orthorhombic KTi6Nb9Si2Sn12(111) surface in Pmmm, no. 47 by ML-r²SCAN → isotropic surface stress f (tensile positive) 1.4 N/m
Pd9AuIn2 in P4/mmm, (111) surface by ML-r²SCAN → isotropic surface stress f (tensile positive) 2.0 N/m
triclinic C13H12MnN8(100) surface in P-1, no. 2 by ML-r2SCAN+rVV10 → isotropic surface stress f (tensile positive) 0.1 N/m
monoclinic Ga2AsP(010) surface in C2/m, no. 12 by ML-r²SCAN → isotropic surface stress f (tensile positive) 0.6 N/m
orthorhombic BaPd3(101) surface in Pnma, no. 62 by ML-r²SCAN → isotropic surface stress f (tensile positive) 1.6 N/m
triclinic Ba2LaAlO5(101) surface in P-1, no. 2 by ML-r²SCAN → isotropic surface stress f (tensile positive) 0.4 N/m
Y3Pt in Pnma, (001) surface by ML-r²SCAN → isotropic surface stress f (tensile positive) 0.6 N/m
orthorhombic YCo2SbN(100) surface in Cmcm, no. 63 by ML-r²SCAN → isotropic surface stress f (tensile positive) 0.5 N/m
monoclinic ScMn7AlCu3Ge3(51-2) surface in Cc, no. 9 by ML-r²SCAN → isotropic surface stress f (tensile positive) 0.9 N/m
tetragonal Nd7Zr19Ga3Ge14(001) surface in I4/mmm, no. 139 by ML-r²SCAN → isotropic surface stress f (tensile positive) 0.9 N/m
tetragonal Sr2AlSbO5(110) surface in P4/nmm, no. 129 by ML-r²SCAN → isotropic surface stress f (tensile positive) 0.4 N/m
monoclinic BiRuTe(100) surface in P21/c, no. 14 by ML-r²SCAN → isotropic surface stress f (tensile positive) 0.6 N/m
Ba3Nb16O23 in Cmmm, (010) surface by ML-r²SCAN → isotropic surface stress f (tensile positive) 1.7 N/m
orthorhombic GdInO2(012) surface in Pmmn, no. 59 by ML-r²SCAN → isotropic surface stress f (tensile positive) 0.5 N/m
rhombohedral SnTe2 (tin ditelluride) in R-3, no. 148, (10-14) surface by ML-r2SCAN+rVV10 → isotropic surface stress f (tensile positive) 0.5 N/m
orthorhombic Ru2SiN3(021) surface in Cmce, no. 64 by ML-r²SCAN → isotropic surface stress f (tensile positive) 0.9 N/m
AlInCoSi2 in P-3m1, (0001) surface by ML-r²SCAN → isotropic surface stress f (tensile positive) 1.1 N/m
Mg2Ni3Ir in R-3m, (01-12) surface by ML-r²SCAN → isotropic surface stress f (tensile positive) 1.5 N/m
orthorhombic CoSnTe(100) surface in Pca21, no. 29 by ML-r²SCAN → isotropic surface stress f (tensile positive) -0.1 N/m
YRu2 in P63/mmc, (10-14) surface by ML-r²SCAN → isotropic surface stress f (tensile positive) 2.6 N/m
hexagonal TaB2 (tantalum diboride) in P6/mmm, no. 191, (10-11) surface by ML-r²SCAN → isotropic surface stress f (tensile positive) 4.8 N/m
Sc10RhAl3 in P63/mmc, (10-11) surface by ML-r²SCAN → isotropic surface stress f (tensile positive) 1.0 N/m
Cs4Cd2GeSiTe8 in P-42m, (001) surface by ML-r2SCAN+rVV10 → isotropic surface stress f (tensile positive) 0.1 N/m
KNdSe2 in R-3m, (0001) surface by ML-r²SCAN → isotropic surface stress f (tensile positive) -0.2 N/m
Mg3Ag4Bi4 in Immm, (001) surface by ML-r2SCAN+rVV10 → isotropic surface stress f (tensile positive) 0.7 N/m
monoclinic ZnB4S7(40-1) surface in C2, no. 5 by ML-r2SCAN+rVV10 → isotropic surface stress f (tensile positive) 0.3 N/m
monoclinic Pt2GeSe4(100) surface in C2/m, no. 12 by ML-r²SCAN → isotropic surface stress f (tensile positive) 0.6 N/m
triclinic AgBiP2S6(2-10) surface in P-1, no. 2 by ML-r2SCAN+rVV10 → isotropic surface stress f (tensile positive) 0.1 N/m
orthorhombic VBi2(210) surface in Pnma, no. 62 by ML-r²SCAN → isotropic surface stress f (tensile positive) 0.8 N/m
tetragonal Ti4VPd3(100) surface in I4/mmm, no. 139 by ML-r²SCAN → isotropic surface stress f (tensile positive) 1.8 N/m
tetragonal GaNbO(101) surface in P4/nmm, no. 129 by ML-r2SCAN+rVV10 → isotropic surface stress f (tensile positive) 1.4 N/m
LaNiAl3 in Pnma, (101) surface by ML-r²SCAN → isotropic surface stress f (tensile positive) 1.3 N/m